Estimates for ideal, clean interfaces

Within surrogate r²SCAN+rVV10, a Ti$_{6}$Ge$_{5}$(010)/SiS$_{2}$(010) junction (remark: this method failed a lab check: work of separation) is found to have a work of separation (WoS) of 0.44 J m-2.

Within surrogate r²SCAN+rVV10, a SrHg(100)/Zr(0001) junction is found to have a work of separation (WoS) of 2.4 J m-2.

Within surrogate r²SCAN+rVV10, a SrPd$_{2}$(100)/PrOCl(001) junction (remark: this method failed a lab check: work of separation) is found to have a work of separation (WoS) of 0.69 J m-2.

Within surrogate r²SCAN+rVV10, a TiH$_{2}$(101)/K$_{2}$Te(110) junction (remark: this method failed a lab check: work of separation) is found to have a work of separation (WoS) of 0.45 J m-2.

Within surrogate r²SCAN+rVV10, a TiTc(111)/CdCl$_{2}$(0001) junction (remark: this method failed a lab check: work of separation) is found to have a work of separation (WoS) of 0.68 J m-2.

a HoTe(100)/cubic GaN(100) junction was studied in surrogate r²SCAN+rVV10 (remark: this method failed a lab check: work of separation), where its work of separation (WoS) equals 2.71 J m-2.

a TaB$_{2}$(10$\bar{1}$2)/Sm(0001) junction was studied in surrogate r²SCAN+rVV10, where its work of separation (WoS) equals 3.44 J m-2.

Within surrogate r²SCAN+rVV10, R-3m PdCoO2(01-12) on Cmcm VB(010) is found to have a work of separation (WoS) of 4.13 J m-2.

a Ta$_{3}$AlC$_{2}$(0001)/ZrMo$_{2}$(111) junction was studied in surrogate r²SCAN+rVV10, where its work of separation (WoS) equals 6.24 J m-2.

Re(0001) on Sr-ended SrHfO3(010) (orthorhombic perovskite structure) was studied in surrogate r²SCAN+rVV10 (remark: this method failed a lab check: a work of adhesion's change between two substrates), where its interfacial cleavage energy equals 0.98 J m-2.

Within surrogate r²SCAN+rVV10, an InGaSb$_{2}$(100) [zincblende (110)]/Cu$_{2}$GeS$_{3}$(010) junction is found to have a work of separation (WoS) of 0.6 J m-2.

a NdS(100)/TaS$_{2}$(0001) junction was studied in surrogate r²SCAN+rVV10, where its work of separation (WoS) equals 1.63 J m-2.

Within surrogate r²SCAN+rVV10, a HoAs(100)/tetragonal PbTiO$_{3}$(100) junction (remark: this method failed a lab check: work of separation) is found to have a work of separation (WoS) of 2.04 J m-2.

Within surrogate r²SCAN+rVV10, a ZrGe$_{2}$(010)/BeTe(110) junction (remark: this method failed a lab check: work of separation) is found to have a work of separation (WoS) of 1.15 J m-2.

Within surrogate r²SCAN+rVV10, I4/mmm Y2BiO2(001) on Cmcm InI(010) (remark: this method failed a lab check: work of separation) is found to have a work of separation (WoS) of 1.49 J m-2.

Within surrogate r²SCAN+rVV10, a Nb$_{5}$Si$_{3}$(100)/SrO$_{2}$(001) junction (remark: this method failed a lab check: work of separation) is found to have a work of separation (WoS) of 5.64 J m-2.

Within surrogate r²SCAN+rVV10, TiN(001) on VC(001) (rock salt structure) (remark: this method has passed no lab check, and failed one on pairs that react) is found to have an interfacial cleavage energy of 1.51 J m-2.

Within surrogate r²SCAN+rVV10, a CaAg(111)/SiO$_{2}$(100) [I$\bar{4}$2d] junction (remark: this method failed a lab check: work of separation) is found to have a work of separation (WoS) of 2.7 J m-2.

Within surrogate r²SCAN+rVV10, a Pd$_{3}$S(110)/V$_{3}$B$_{2}$(100) junction is found to have a work of separation (WoS) of 4.65 J m-2.

Nb3Al2C(100) [P4132] deposited on BaSnF6(01-12) [R-3] was studied in surrogate r²SCAN+rVV10 (remark: this method failed a lab check: work of separation), where its work of separation (WoS) equals 1.41 J m-2.

Within surrogate r²SCAN+rVV10, I4/mmm In(001) on P42/mnm SnO2(100) (remark: this method failed a lab check: work of separation) is found to have a work of separation (WoS) of 0.98 J m-2.

an InGaAs$_{2}$(001) [zincblende (100)]/Sr$_{2}$Nb$_{2}$O$_{7}$(010) junction was studied in surrogate r²SCAN+rVV10, where its work of separation (WoS) equals 0.62 J m-2.

Within surrogate r²SCAN+rVV10, a Be(0001)/HfSe$_{2}$(0001) junction (remark: this method failed a lab check: work of separation) is found to have a work of separation (WoS) of 0.37 J m-2.

I4/mmm La2BiO2(101) on Pbcn W2C(111) was studied in surrogate r²SCAN+rVV10, where its work of separation (WoS) equals 2.57 J m-2.